Machine-learning estimates, not calculations

Sb₂Te₂Se (0001) covered by ZrRu (110); estimated r²SCAN+rVV10 (remark: this method failed a lab check: work of separation); work of separation 1.79 J/m2
TbHg (111) covered by TmMg (100); estimated r²SCAN+rVV10; work of separation 2.25 J/m2
Pnma NiSi(001) on P-6m2 InSe(0001); estimated r²SCAN+rVV10 (remark: this method failed a lab check: work of separation); work of separation 0.47 J/m2
CaCN₂ (011̄2) covered by NbIr (101); estimated r²SCAN+rVV10 (remark: this method failed a lab check: work of separation); work of separation 1.07 J/m2